The tabulated ML-estimated cell parameter c of I4/mmm K2WBr6 is 9.70 Å.

The tabulated ML-estimated cell parameter c of I-42m Cu2SnFeO4 is 10.16 Å.